Machine-learning estimates, not calculations

compound	method	remark	work of separation [J/m²]
SrTe(100) on an AlGaN2(100) [wurtzite (11-20)] substrate	surrogate r2SCAN+rVV10	-	0.58
Hf(0001) on a CaCd2Sb2(01-11) substrate	surrogate r2SCAN+rVV10	this method failed a lab check: work of separation	2.01
P42/nmc ZrO2(100) on R-3c GaF3(11-20)	surrogate r2SCAN+rVV10	-	0.85
Zr2Se(010) on a Ge2Sb2Te5(0001) substrate	surrogate r2SCAN+rVV10	this method failed a lab check: work of separation	1.9
P-3m1 SrZn2As2(10-11) on Pmmm KAuO2(010)	surrogate r2SCAN+rVV10	-	0.21
PbTe(100) on a Si2CN4(100) substrate	surrogate r2SCAN+rVV10	-	0.68
Hf3Al3C5(0001) on a Ta2Ni(211) substrate	surrogate r2SCAN+rVV10	-	3.6
Cmcm FeAl6(100) on F-43m TaRuSb(110)	surrogate r2SCAN+rVV10	this method failed a lab check: work of separation	2.97
PtSn(10-10) on a BaNb4O6(100) substrate	surrogate r2SCAN+rVV10	-	2.19
RuAl(100) on a WC(11-20) substrate	surrogate r2SCAN+rVV10	-	5.98
Cmcm HfTe5(010) on P4/mmm NbIr(100)	surrogate r2SCAN+rVV10	-	1.98
LaCu2(0001) on a hexagonal BN(0001) substrate	surrogate r2SCAN+rVV10	this method failed a lab check: work of separation	0.46
Mo2C(010) on a Rb2PtC2(11-20) substrate	surrogate r2SCAN+rVV10	this method failed a lab check: work of separation	1.6
Pm-3m SrHg(100) on Fm-3m CoSi2(111)	surrogate r2SCAN+rVV10	-	2.24
WSi2(110) on a Mn3Ga(001) substrate	surrogate r2SCAN+rVV10	-	3.75
ScAl3(110) on a Nb5Te4(100) substrate	surrogate r2SCAN+rVV10	-	1.05
BaMoO4(001) on a NaErS2(10-14) substrate	surrogate r2SCAN+rVV10	-	0.77
Im-3m Na(110) on I4/mmm In(101)	surrogate r2SCAN+rVV10	-	0.92
AlInP2(100) [zincblende (110)] on a HfGeTe4(010) substrate	surrogate r2SCAN+rVV10	-	0.37
Fm-3m Ac(100) on Pnma Ir2Si(100)	surrogate r2SCAN+rVV10	-	4.36
Si(100) on a CdGeAs2(100) substrate	surrogate r2SCAN+rVV10	-	1.57
Sc2C(0001) on a CaI2(0001) substrate	surrogate r2SCAN+rVV10	this method failed a lab check: work of separation	0.29
Re(0001) on top of VSi-terminated V3Si(001)	surrogate r2SCAN+rVV10	this method has passed no lab check, and failed one on pairs that react	5.53
Zr(10-10) on an Ag2SO4(111) substrate	surrogate r2SCAN+rVV10	this method failed a lab check: work of separation	3.54
MoB2(10-14) on a Ta2AlC(0001) substrate	surrogate r2SCAN+rVV10	-	5.17
Pm-3n Mo3Ge(100) on P4/nmm LiOH(001)	surrogate r2SCAN+rVV10	this method failed a lab check: work of separation	0.95
Zr(0001) on top of NbO(110)	surrogate r2SCAN+rVV10	this method has passed no lab check, and failed one on pairs that react	3.75
Pb(111) on a Co2Al9(101) substrate	surrogate r2SCAN+rVV10	-	1.79
ScPd3(110) on a ZrMo2O8(001) substrate	surrogate r2SCAN+rVV10	this method failed a lab check: work of separation	1.83
Fd-3m YIr2(111) on P63mc PbI2(0001) [4H polytype]	surrogate r2SCAN+rVV10	this method failed a lab check: work of separation	1.23
Ta3Al2C(110) on a SrMg(110) substrate	surrogate r2SCAN+rVV10	-	2.33
Im-3m W(100) on Fd-3m ZnAl2S4(100)	surrogate r2SCAN+rVV10	this method failed a lab check: work of separation	2.6